Within ML-r²SCAN, the La-Ag-Zn compound La5Ag2Zn (space group No. 140) is found to have an ε2^inter(1.5 eV) of 27.4.